Estimates from a network trained on simulations for materials that may not exist (not simulated directly):

lutetium aluminum niobium oxide glass (Al/(Lu+Al+Nb) = 0.1, Nb/(Lu+Al+Nb) = 0.08) by ML-r2SCAN+rVV10 (remark: a learned potential made the glass) → ΔEf -3.62 eV per atom
SiWCaON glass (25.9 at.% Si, 8.5 at.% W, 2.6 at.% Ca, 29 at.% O and 34 at.% N) by ML-r2SCAN+rVV10 (remark: a learned potential made the glass) → ΔEf -1.77 eV per atom
amorphous Mo62Zn17Nb21 by ML-DFT (r2SCAN) (remark: a learned potential made the glass) → ΔEf 0.23 eV per atom
boron silicon aluminum oxide glass (Si/(B+Si+Al) = 0.28, Al/(B+Si+Al) = 0.28) by ML-r2SCAN+rVV10 (remark: a learned potential made the glass) → ΔEf -2.81 eV per atom
glassy Zr–B–C (61 at.% Zr, 11 at.% B and 28 at.% C, 2.448 g/cm3) by ML-r2SCAN+rVV10 (remark: a learned potential made the glass) → ΔEf -0.27 eV per atom
silicon aluminum titanium zirconium oxide glass (Al/(Si+Al+Ti+Zr) = 0.23, Ti/(Si+Al+Ti+Zr) = 0.15, Zr/(Si+Al+Ti+Zr) = 0.13) by ML-r2SCAN+rVV10 (remark: a learned potential made the glass) → ΔEf -3.13 eV per atom
amorphous Hf68Si32 by ML-DFT (r2SCAN) (remark: a learned potential made the glass) → ΔEf -0.45 eV per atom
aluminum silicon yttrium oxide glass (Si/(Al+Si+Y) = 0.22, Y/(Al+Si+Y) = 0.08) by ML-r2SCAN+rVV10 (remark: a learned potential made the glass) → ΔEf -3.21 eV per atom
lead scandium lanthanum oxide glass (Sc/(Pb+Sc+La) = 0.27, La/(Pb+Sc+La) = 0.23) by ML-r2SCAN+rVV10 (remark: a learned potential made the glass) → ΔEf -2.55 eV per atom
silicon aluminum zirconium oxide glass (Al/(Si+Al+Zr) = 0.18, Zr/(Si+Al+Zr) = 0.05) by ML-r2SCAN+rVV10 (remark: a learned potential made the glass) → ΔEf -3.02 eV per atom
tantalum titanium aluminum oxide glass (Ti/(Ta+Ti+Al) = 0.3, Al/(Ta+Ti+Al) = 0.22) by ML-r2SCAN+rVV10 (remark: a learned potential made the glass) → ΔEf -3.13 eV per atom
aluminum titanium hafnium oxide glass (Ti/(Al+Ti+Hf) = 0.18, Hf/(Al+Ti+Hf) = 0.15) by ML-r2SCAN+rVV10 (remark: a learned potential made the glass) → ΔEf -3.33 eV per atom
hafnium zirconium titanium aluminum oxide glass (Zr/(Hf+Zr+Ti+Al) = 0.21, Ti/(Hf+Zr+Ti+Al) = 0.09, Al/(Hf+Zr+Ti+Al) = 0.03) by ML-r2SCAN+rVV10 (remark: a learned potential made the glass) → ΔEf -3.66 eV per atom
titanium aluminum barium oxide glass (Al/(Ti+Al+Ba) = 0.25, Ba/(Ti+Al+Ba) = 0.21) by ML-r2SCAN+rVV10 (remark: a learned potential made the glass) → ΔEf -3.34 eV per atom
yttrium zirconium hafnium oxide glass (Zr/(Y+Zr+Hf) = 0.42, Hf/(Y+Zr+Hf) = 0.12) by ML-r2SCAN+rVV10 (remark: a learned potential made the glass) → ΔEf -3.77 eV per atom
Ge–As–Se glass (15 at.% Ge, 24 at.% As and 61 at.% Se) by ML-r2SCAN+rVV10 (remark: a learned potential made the glass) → ΔEf -0.11 eV per atom
Ta–Fe–Se glass (13 at.% Ta, 10 at.% Fe and 77 at.% Se) by ML-r2SCAN+rVV10 (remark: a learned potential made the glass) → ΔEf -0.39 eV per atom
amorphous Al23Fe28B31Ti18 by ML-DFT (r2SCAN) (remark: a learned potential made the glass) → ΔEf -0.20 eV per atom
amorphous Si69B31 oxynitride with 60% N by ML-r2SCAN+rVV10 (remark: a learned potential made the glass) → ΔEf -1.65 eV per atom
Ni–Ti–Si–B glass (23 at.% Ni, 20 at.% Ti, 16 at.% Si and 41 at.% B) by ML-DFT (r2SCAN) (remark: a learned potential made the glass) → ΔEf -0.37 eV per atom
amorphous Ge16As25Ta59 by ML-r2SCAN+rVV10 (remark: a learned potential made the glass) → ΔEf -0.24 eV per atom
AlSiBON glass (16.8 at.% Al, 15.2 at.% Si, 8 at.% B, 45 at.% O and 15 at.% N) by ML-r2SCAN+rVV10 (remark: a learned potential made the glass) → ΔEf -2.44 eV per atom
WBSiON glass (20.5 at.% W, 10.7 at.% B, 1.3 at.% Si, 42.5 at.% O and 25 at.% N) by ML-r2SCAN+rVV10 (remark: a learned potential made the glass) → ΔEf -1.70 eV per atom
glassy Fe–Zr–Nb–La (79 at.% Fe, 8 at.% Zr, 7 at.% Nb and 6 at.% La) by ML-DFT (r2SCAN) (remark: a learned potential made the glass) → ΔEf 0.12 eV per atom